Crystal	Symmetry	Functional	Result
SrNi3	P63/mmc	ML-r²SCAN	plasma frequency ω$_p$ 3.3 eV
ScCoRhGa	F-43m, cubic	ML-r²SCAN	plasma frequency ω$_p$ 2.8 eV
RhAu$_3$Sb$_2$	P2$_1$/c, monoclinic	ML-r2SCAN+rVV10	plasma frequency ω$_p$ 3.7 eV
AlIr6Zn	P4/mmm	ML-r²SCAN	plasma frequency ω$_p$ 5.4 eV
MoCrRh2	I4/mmm	ML-r²SCAN	plasma frequency ω$_p$ 5.1 eV
Nb$_2$Pd$_2$Pt$_4$B	I4/mmm, tetragonal	ML-r²SCAN	plasma frequency ω$_p$ 3.6 eV
Ba6Sr3Zn7Cu6Sn14	P4/mmm	ML-r²SCAN	plasma frequency ω$_p$ 3.6 eV
WMnFeGa	F-43m, cubic	ML-r²SCAN	plasma frequency ω$_p$ 2.2 eV
Hf2Fe3Ga4	Fmmm	ML-r²SCAN	plasma frequency ω$_p$ 3.5 eV
YRu$_2$GeAs	I4mm, tetragonal	ML-r²SCAN	plasma frequency ω$_p$ 4.4 eV
Mg$_3$V$_3$CuSn$_2$Se$_{12}$	Imm2, orthorhombic	ML-r²SCAN	plasma frequency ω$_p$ 0.6 eV
Ce$_3$TiSb$_5$	P-4, tetragonal	ML-r2SCAN+rVV10	plasma frequency ω$_p$ 2.2 eV
TiSe$_6$Ta$_3$	P2$_1$/m, monoclinic	ML-r²SCAN	plasma frequency ω$_p$ 1.4 eV
Y14Mn7Co7Au	R3m	ML-r2SCAN+rVV10	plasma frequency ω$_p$ 1.4 eV
Pu$_3$Hf$_2$TaAs$_6$	C2/m, monoclinic	ML-r²SCAN	plasma frequency ω$_p$ 2.0 eV
Eu$_5$GeS$_4$	I4/mmm, tetragonal	ML-r2SCAN, from the Fermi surface	average plasma frequency 1.6 eV